Machine-learning estimates, not calculations

Mg on the C site paired with a C vacancy in rock-salt TaC was studied in ML-r2SCAN, where its kinetic barrier to long-range diffusion equals 3.93 eV.
Within ML-estimated r2SCAN, Sr_Co + V_Co complex in fluorite-type CoSi2 is found to have a rate-limiting migration barrier of 3.01 eV.
Within estimated r2SCAN, W_int with charge +4 in Sc2O3 [Ia-3] (bixbyite) is found to have a migration barrier of 2.29 eV.
Cu migration by the vacancy mechanism in TiC [Fm-3m] (rock-salt, on C's site, paired with a vacancy of C) was studied in ML-predicted r2SCAN, where its migration enthalpy equals 4.09 eV.
As on interstitial sites in the 0 charge state in zinc-blende GaP was studied in ML-predicted r2SCAN, where its migration barrier equals 0.56 eV.
Vanadium migration by the interstitial mechanism in InGaZnO4 [P2/m] (ordered crystalline, charge +5) was studied in ML-predicted DFT (r2SCAN), where its migration barrier equals 1.67 eV.
Within ML-estimated r2SCAN meta-GGA, interstitial vanadium diffusion in tetragonal SnO [P4/nmm] (+1 charge state) is found to have a migration barrier of 0.78 eV.
Within estimated HSE06, interstitial tungsten diffusion in SiC [F-43m] (3C, charge 0) is found to have a migration barrier of 2.34 eV.
Within ML-predicted r2SCAN, Mn in interstitial configuration, q = +2 in HfSiO4 [I41/amd] (zircon-type) is found to have a long-range migration barrier of 0.43 eV.
W on interstitial sites carrying total charge +2 in bulk 2H-MoS2 was studied in estimated r2SCAN, where its diffusion barrier equals 1.31 eV.
Within surrogate r2SCAN, interstitial Zr diffusion in ZnTe [F-43m] (zinc-blende, charge 0) is found to have a migration barrier of 1.26 eV.
The Ba_Ge-V_Ge pair, q = -6 in GeO2 (rutile) was studied in ML-estimated r2SCAN, where its migration barrier equals 2.69 eV.
Au_Ge + V_Ge complex with charge -1 in Ge (diamond-cubic) was studied in estimated HSE06, where its hopping barrier for long-range diffusion equals 1.09 eV.
P on interstitial sites [+3] in HfO2 [P21/c] (monoclinic) was studied in ML-estimated HSE06, where its energy barrier for diffusion (excluding formation) equals 2.59 eV.
Within surrogate r2SCAN, vanadium diffusing interstitially in AlAs (aluminum arsenide) (+2 charge state) is found to have a migration barrier of 1.64 eV.
Within ML-estimated r2SCAN, Br_Si with a neighbouring V_Si in fluorite-type NiSi2 is found to have a long-range migration barrier of 1.62 eV.